Predictions of a model fitted to DFT (not simulated directly).

Formula, Space group, System, Theory, Surface energy [J/m2]
Ga8Pd3Pr3(1 2 1) slab, Imm2, -, ML-r2SCAN, 1.1
MnSrO3(1 0 1) slab, Pnma, -, ML-r2SCAN, 1.1
Ag2LaCa4(1 0 0) slab, P21/m, -, ML-r2SCAN, 0.6
PtPdY(0 0 1) slab, Cmcm, -, ML-r2SCAN, 1.4
GaRhZr2(0 0 1) slab, P21/m, -, ML-r2SCAN, 1.7
TiMg2GeO6(2-1-16) slab, R3, -, ML-r2SCAN, 1.4
BiAgV3TlS6(2 1 1) slab, F-43m, -, ML-r2SCAN+rVV10, 0.7
Nd2Si3S9(1 0 -1) slab, C2/c, -, ML-r2SCAN, 0.3
Ni3B2(1 1 1) slab, P4/mbm, -, ML-r2SCAN, 2.1
ZnRuTi2(2 2 1) slab, P4/mmm, -, ML-PBEsol, 2.4
Sc4CuB3C5, P-43m, (110) surface, ML-r2SCAN, 1.6
Al3Ir3Pt2La(0 0 1) slab, P4/nmm, -, ML-r2SCAN, 1.3
Ti11Ga2P2Rh14C2, I4/mmm, (001) surface, ML-r2SCAN, 1.4
LaScAs2O8(11-20) slab, P-3m1, -, ML-r2SCAN, 0.7
W3Sn6Re3Al2Np4(0001) slab, R-3m, -, ML-r2SCAN, 1.4
Rb2Ge3P3(0 0 1) slab, C2/m, -, ML-r2SCAN+rVV10, 0.3
Bi5SnScLa3As2(01-13) slab, P3m1, -, ML-r2SCAN+rVV10, 0.7
SnIn2S(1 1 4) slab, I-42d, -, ML-r2SCAN, 0.4
TaInCa2O6(0 1 0) slab, P21/c, -, ML-r2SCAN+rVV10, 1.6
Co8TaZrHf2(11-20) slab, R3m, -, ML-r2SCAN, 2.6
Mn2WB(1 1 1) slab, Fmm2, -, ML-r2SCAN, 2.8
TaNbRe2, Fm-3m, (211) surface, ML-r2SCAN, 3.6
RaReO3, C2/m, (201) surface, ML-r2SCAN, 0.7
Hg3CdS4, I-42m, (102) surface, ML-r2SCAN+rVV10, 0.4